A fitted model's guesses:

Zr2Pd3Zn [P63/mmc] by ML-r2SCAN -> avg. Im ε_inter for λ from 800 to 2500 nm 48.5
Fm-3m ZrO2(111) on Fm-3m Li3Sb(110) by ML-r2SCAN+rVV10 with HSE06 band edges -> ΔEc (ZrO2 relative to Li3Sb) -0.08 eV